Rough figures, taken from calculations and perturbed at random.

The E_b ((Vac(La)-Vac(O))^{5-} formed from Vac(La)^{3-} + Vac(O)^{2-}, positive if bound) obtained with approximate HSE06 hybrid DFT for the Vac(O)-Vac(La) complex in hexagonal lanthana (remark: v_La–v_O(-5) may not be converged) is -0.53 eV.
The E_b ((Al(Ge)-S(Ge))^{1+} formed from Al(Ge)^{1-} + S(Ge)^{2+}, positive if bound) obtained with approximate HSE06 hybrid DFT for Al on Ge's site next to S on Ge's site in diamond-cubic Ge (Fd-3m) is 1.09 eV.
The short answer is that the approximate HSE06 hybrid DFT E_b (Fermi energy at the valence band edge, positive if bound) for the Zn(Cu)-N(O) complex in cuprite copper(I) oxide is 0.42 eV.
Approximate PBE0 predicts the E_b ((Ga(Zr)-Ge(Zr))^{3-} formed from Ga(Zr)^{1-} + Ge(Zr)^{2-}, positive if bound) for the Ge(Zr)-Ga(Zr) complex in m-zirconium dioxide to be about -0.03 eV.
The approximate HSE06 hybrid DFT E_b ((C(Al)-Vac(Al))^{0} formed from C(Al)^{1+} + Vac(Al)^{1-}, positive if bound) for C on Al's site next to a vacancy of Al in α-Al2O3 (R-3c) (remark: v_Al can rearrange into a lower defect) is about 1.83 eV.
With the approximate HSE06 hybrid DFT functional, the E_b ((Al(Zr)-Ge(Zr))^{1+} formed from Al(Zr)^{0} + Ge(Zr)^{1+}, positive if bound) for Al on Zr's site next to Ge on Zr's site in monoclinic ZrO2 (P21/c) (remark: the host may rearrange around Al_Zr–Ge_Zr(+1)) works out to 0.56 eV.
For the N(O)-Hf(La) complex in hexagonal lanthana, the approximate PBE0 E_b ((Hf(La)-N(O))^{0} formed from Hf(La)^{1+} + N(O)^{1-}, positive if bound) is about 0.84 eV.
The approximate r2SCAN meta-GGA result for the E_b ((P(N)-Si(Ga))^{1+} formed from P(N)^{0} + Si(Ga)^{1+}, positive if bound) of the Si(Ga)-P(N) complex in alpha-gallium(III) nitride is 0.1 eV.
If you need the E_b ((B(Si)-B(Si))^{0} formed from B(Si)^{0} + B(Si)^{0}, positive if bound) for the B(Si)-B(Si) complex in beta-silicon nitride (remark: the host may rearrange around B_Si–B_Si(0)), approximate r2SCAN meta-GGA gives 0.5 eV.
Using approximate r2SCAN meta-GGA, we find that the E_b ((Hf(Al)-Hf(Al))^{0} formed from Hf(Al)^{0} + Hf(Al)^{0}, positive if bound) for the Hf(Al)-Hf(Al) complex in w-aluminum nitride is about 1.3 eV.
For the O(N)-Hf(Al) complex in 2H-aluminum nitride, the approximate HSE06 hybrid DFT E_b ((Hf(Al)-O(N))^{0} formed from Hf(Al)^{0} + O(N)^{0}, positive if bound) is 1.7 eV.
Going by approximate PBE0, the E_b ((C(O)-C(O))^{1+} formed from C(O)^{0} + C(O)^{1+}, positive if bound) for the C(O)-C(O) complex in monoclinic gallium(III) oxide should be about 3.64 eV.
If you need the E_b ((Mg(Si)-P(Si))^{0} formed from Mg(Si)^{1-} + P(Si)^{1+}, positive if bound) for Mg on Si's site next to P on Si's site in alpha-quartz SiO2 (P3221), approximate PBE0 gives 2.04 eV.
At the approximate HSE06 hybrid DFT level, the E_b ((Sb(Ge)-Vac(Ge))^{0} formed from Sb(Ge)^{1+} + Vac(Ge)^{1-}, positive if bound) for Sb on Ge's site next to a vacancy of Ge in rutile GeO2 (P42/mnm) (remark: the host may rearrange around Sb_Ge–v_Ge(0); the host may rearrange around v_Ge(-1); v_Ge can rearrange into a lower defect) is about 1.44 eV.
